crystal & symmetry & system & functional & lattice thermal conductivity including grain-boundary scattering (100 nm grains) [W m⁻¹ K⁻¹] \\
\hline
ZnO$_3$ & Pmmn & at 300 K & ML-DFT-r2SCAN & 4.05 \\
LuInSiO$_5$ & Cmm2 & at 300 K & ML-DFT-r2SCAN & 3.72 \\
Na$_2$SrZnB$_6$S$_5$O$_7$ & P2$_1$/c & at 300 K & ML-DFT-r2SCAN & 0.83 \\
LaMoN$_3$ & Pmc2$_1$ & at 300 K & ML-DFT-r2SCAN & 3.95 \\
SrGd$_2$PbO$_6$ & C2/c & at 300 K & ML-DFT-r2SCAN & 2.34 \\
SrMn2O3(O2) & R3m & at 300 K & ML-r²SCAN+U & 6.9 \\
MnTeO3 & Pnma & at 300 K & ML-r²SCAN+U & 1.89 \\
Ba2OsAlO6 & P41 & at 300 K & ML-DFT-r2SCAN & 3.70 \\
Ba$_2$CaIn$_2$As$_4$ & C2/m & at 300 K & ML-r²SCAN+rVV10 & 1.18 \\
Zn5Co8As6O29 & Cmc21 & at 300 K & ML-r²SCAN+U & 2.39 \\
Cs14Sr9MnO3F43 & I-43m & at 300 K & ML-r²SCAN+U & 0.60 \\
Sr$_3$Sc(YO$_3$)$_3$ & R$\bar{3}$ & at 300 K & ML-DFT-r2SCAN & 2.55 \\
Be2Zn3Fe14Si7S33 & I-4 & at 300 K & ML-DFT-r2SCAN & 2.70 \\
Sr3Mn2HfO9 & P63/mmc & at 300 K & ML-r²SCAN+U & 3.45 \\
NaAlO$_2$ & Ia$\bar{3}$d & at 300 K & ML-DFT-r2SCAN & 5.0 \\
CoTiF6 & P-1 & at 300 K & ML-r²SCAN+U & 3.33 \\
ZrY$_2$O$_5$ & P2$_1$/c & at 300 K & ML-DFT-r2SCAN & 2.44 \\
CaBeO$_2$ & Cmcm & at 300 K & ML-DFT-r2SCAN & 7.0 \\
F5 Gd1 Li1 Rb1 & #14 & at 300 K & ML-DFT-r2SCAN & 1.28 \\
LiSi3BO8 & P1 & at 300 K & ML-DFT-r2SCAN & 3.89 \\
CdZn$_2$BeTe$_4$ & Pmc2$_1$ & at 300 K & ML-r²SCAN+rVV10 & 3.05 \\
CaGa$_2$O$_4$ & Pnma & at 300 K & ML-DFT-r2SCAN & 5.7 \\
ZnMoC$_2$ & P6$_3$mc & at 300 K & ML-DFT-r2SCAN & 10.8 \\
CaNiPoO$_6$ & P312 & at 300 K & ML-r²SCAN+U & 6.0 \\
KY$_2$GaTe$_2$S$_2$ & P$\bar{1}$ & at 300 K & ML-DFT-r2SCAN & 1.34 \\
YF$_3$ & Cmcm & at 300 K & ML-DFT-r2SCAN & 4.7 \\
VTiF$_6$ & R$\bar{3}$ & at 300 K & ML-r²SCAN+U & 5.3 \\
Nd$_2$SnS$_5$ & Pbam & at 300 K & ML-DFT-r2SCAN & 2.14 \\
TlIn$_5$S$_7$ & P2$_1$/m & at 300 K & ML-r²SCAN+rVV10 & 0.70 \\
ZnCd3O4 & Cmmm & at 300 K & ML-DFT-r2SCAN & 2.92 \\
Cr2MoP2O9F4 & C2/m & at 300 K & ML-r²SCAN+U & 4.5 \\
Zn$_2$TeSe & I$\bar{4}$2d & at 300 K & ML-r²SCAN+rVV10 & 5.2 \\